Surrogate-model predictions

Formula; Case; Theory; Migration barrier [eV]
SiC; interstitially diffusing Ba with charge +2, 3C; surrogate HSE06; 2.4